Surrogate-model predictions

Within estimated r²SCAN+rVV10, orthorhombic ZrGe2(010) deposited on chalcopyrite AgInTe2(110) (remark: this method failed a lab check: work of separation) is found to have a work of separation of 1.3 J/m².

Within estimated r²SCAN+rVV10, the Ta(110)/MoB2(01−12) interface (remark: this method has passed no lab check, and failed one on pairs that react) is found to have a work of separation of 5.2 J/m².

Fm-3m TbAs(100) on Fddd InOF(101) was studied in estimated r²SCAN+rVV10 (remark: this method failed a lab check: work of separation), where its work of separation equals 1.4 J/m².

D88 Ti5Si3(10-10) deposited on tetragonal BaWO4(101) was studied in estimated r²SCAN+rVV10 (remark: this method failed a lab check: work of separation), where its work of separation equals 1.1 J/m².

Within estimated r²SCAN+rVV10, B2 HoRh(111) deposited on tetragonal SnO2(101) (remark: this method failed a lab check: work of separation) is found to have a work of separation of 3.6 J/m².

Within estimated r²SCAN+rVV10, bct Pa(110) deposited on cubic LiBr(110) (remark: this method failed a lab check: work of separation) is found to have a work of separation of 0.9 J/m².

Fd-3m YNi2(111) on P63/mmc ZrNi3(10-10) was studied in estimated r²SCAN+rVV10, where its work of separation equals 3.8 J/m².

Within estimated r²SCAN+rVV10, tetragonal Sn(100) deposited on hexagonal Pt2B(0001) is found to have a work of separation of 2.7 J/m².

Within estimated r²SCAN+rVV10, orthorhombic Ru2Si(001) deposited on cubic VH2(111) is found to have a work of separation of 2.9 J/m².

Within estimated r²SCAN+rVV10, CaCu5-type YCo5(11-21) deposited on rhombohedral LaCuO2(11-20) (remark: this method failed a lab check: work of separation) is found to have a work of separation of 1.6 J/m².

Within estimated r²SCAN+rVV10, CsCl-type NdCd(111) deposited on rhombohedral Zr3O(0001) is found to have a work of separation of 2.9 J/m².

L12 ThRh3(100) deposited on tetragonal ZrAl3(001) was studied in estimated r²SCAN+rVV10, where its work of separation equals 6.7 J/m².

Within estimated r²SCAN+rVV10, tetragonal TiSb2(110) deposited on tetragonal Zr2Si(001) is found to have a work of separation of 2.5 J/m².

P63/mmc SrIn2P2(0001) on Cmc21 Ag5SbS4(110) was studied in estimated r²SCAN+rVV10, where its work of separation equals 1.4 J/m².

cubic Mo3Ga(100) deposited on hexagonal VP(10-10) was studied in estimated r²SCAN+rVV10, where its work of separation equals 3.8 J/m².

cubic PdCu3(110) deposited on tetragonal InGaSb2(112) [zincblende (110)] was studied in estimated r²SCAN+rVV10 (remark: this method failed a lab check: work of separation), where its work of separation equals 2.3 J/m².

Within estimated r²SCAN+rVV10, P63/mmc Zn(0001) on Pm-3m ZrRu(100) is found to have a work of separation of 3.7 J/m².

cubic FeRh(110) deposited on orthorhombic antiperovskite Sr3SiO(100) was studied in estimated r²SCAN+rVV10 (remark: this method failed a lab check: work of separation), where its work of separation equals 1.5 J/m².

Within estimated r²SCAN+rVV10, hexagonal Ti2InN(0001) deposited on orthorhombic V3B4(112) is found to have a work of separation of 4.8 J/m².

tetragonal CuInS2(101) deposited on cubic TiNiSn(110) was studied in estimated r²SCAN+rVV10, where its work of separation equals 2 J/m².

A15 Nb3Au(100) deposited on monoclinic ZrS3(001) was studied in estimated r²SCAN+rVV10 (remark: this method failed a lab check: work of separation), where its work of separation equals 2.3 J/m².

Fm-3m Co(100) on Fd-3m LaRu2(100) was studied in estimated r²SCAN+rVV10, where its work of separation equals 3.6 J/m².

Within estimated r²SCAN+rVV10, trigonal CaZn2As2(0001) deposited on orthorhombic GeS(001) is found to have a work of separation of 0.4 J/m².

α-Al(111) deposited on foordite SnNb2O6(100) was studied in estimated r²SCAN+rVV10 (remark: this method failed a lab check: work of separation), where its work of separation equals 0.5 J/m².

Within estimated r²SCAN+rVV10, cubic ZrMo2(110) deposited on cubic YZn(100) is found to have a work of separation of 3.5 J/m².

monoclinic MgV2O6(10-1) deposited on hexagonal CaAgAs(10-10) was studied in estimated r²SCAN+rVV10, where its work of separation equals 1.1 J/m².

P6/mmm ScB2(11-20) on Cmcm DyCl3(010) was studied in estimated r²SCAN+rVV10 (remark: this method failed a lab check: work of separation), where its work of separation equals 0.8 J/m².

Within estimated r²SCAN+rVV10, I4/mmm NbGa3(001) on I4/mmm NbPd3(001) is found to have a work of separation of 4.9 J/m².

R-3c CaCO3(10-11) on P21 HfZrO4(10-2) [ferroelectric hafnia (210)] was studied in estimated r²SCAN+rVV10, where its work of separation equals 1.5 J/m².

hexagonal BaAgP(10-10) deposited on trigonal Te(10-10) was studied in estimated r²SCAN+rVV10, where its work of separation equals 0.8 J/m².

cubic FeNi3(111) deposited on rhombohedral Cs2O(0001) was studied in estimated r²SCAN+rVV10 (remark: this method failed a lab check: work of separation), where its work of separation equals 0.7 J/m².

Within estimated r²SCAN+rVV10, rhombohedral PdCoO2(01-12) deposited on sulvanite-type Cu3TaTe4(110) (remark: this method failed a lab check: work of separation) is found to have a work of separation of 0.9 J/m².